ML-HSE06 predicts that PaHBr6 (space group P21212) has a reflectivity below the band gap of 0.090.
ML-HSE06 gives the scandium indium aluminum oxide ScInAl2O6 (space group Fm-3m) a reflectivity below the band gap of 0.099.